Output of a DFT surrogate (not calculations)

Calculations on ScRu/GaSb(110) with ML-r2SCAN yield an interfacial energy σ of -0.4 J/m2.

Calculations on Ti5Ge3 on α-Ga2O3(0001) with ML-r2SCAN yield an interfacial energy σ of -2.9 J/m2.

Calculations on Mo2N/4H-SiC(0001) with ML-r2SCAN yield an interfacial energy σ of 1.1 J/m2.

With ML-r2SCAN, we obtain for ZrRu2/diamond(110) an interfacial energy σ of 3.6 J/m2.